Estimates only: a machine-learned model predicted what each named method would give, and no value below is a calculation or measurement. Some random noise has been added.

In surrogate r2SCAN, the best-site segregation energy (interface minus semiconductor interior) associated with Sb at a site normally held by Si at the TaIr3/Si(001) interface (remark: an idealized interface) is -0.3 eV.
Note on P at a site normally held by Si located at the Si(001)/Ta2Co boundary (remark: an idealized interface): solute segregation energy (energy with the dopant at its preferred interface site less that with it in the semiconductor) with surrogate r2SCAN is -0.8 eV.
We report the surrogate r2SCAN interfacial segregation energy for one Ru atom in an interstitial position sitting between the amorphous Ti0.8Zr0.2O2 film and the Ge(001) surface (remark: an idealized interface; a learned potential made the glass) as 0.1 eV.
Checked the surrogate r2SCAN interfacial segregation energy (energy at the preferred interface site, taking the semiconductor interior as zero) for the Ti interstitial located at the Si(001)/Mo (bcc) boundary (remark: an idealized interface) and got -2.2 eV.
What does surrogate r2SCAN give for the best-site segregation energy of a single Ta interstitial at the interface between Zr5Ge3 and Ge(111) (remark: an idealized interface)? about -3.69 eV.
In the surrogate r2SCAN description of a single B atom replacing Si at the amorphous Hf0.7Ga0.3O1.85/SiGe3(001) interface (remark: an idealized interface; a learned potential made the glass), the interface segregation energy (lowest-energy interface site minus semiconductor bulk site) is -0.6 eV.
Here the segregation energy (negative when the best interface site is more stable than a site inside the semiconductor) for a single C interstitial at an interface site in the amorphous SnO2/Si(001) stack (remark: an idealized interface; a learned potential made the glass) is given by surrogate r2SCAN as -1.5 eV.
The surrogate r2SCAN number for the segregation energy (negative when the best interface site is more stable than a site inside the semiconductor) of an interface between ZrMo2 (relaxed from COD 1522745) and Si(111) containing a substitutional Zn atom (remark: an idealized interface) is -1.9 eV.
For the interface segregation energy (lowest-energy interface site minus semiconductor bulk site) for Bi occupying one Ge site placed at the MoAl5 (relaxed from COD 1522874)-on-Ge(111) interface (remark: an idealized interface), the surrogate r2SCAN value is -1.2 eV.
Note that the surrogate r2SCAN interfacial dopant segregation energy for interstitial H where In (body-centred tetragonal) meets Ge(110) (remark: an idealized interface) is -1.1 eV.
The surrogate r2SCAN number for the dopant segregation energy of substitutional Bi on the Si site at the interface that Si(001) forms with TiAl (remark: an idealized interface) is -1.35 eV.
Estimated segregation energy for interstitial S at the interface of SiGe(110) with an overlayer of Sb (remark: an idealized interface) (surrogate r2SCAN): -3.55 eV.
For the minimum segregation energy (interface minus semiconductor interior, at the most favourable site) of one S atom in place of a host Si atom at an interface site in the NbGe2/Si(111) stack (remark: an idealized interface), surrogate r2SCAN yields about -2.3 eV.
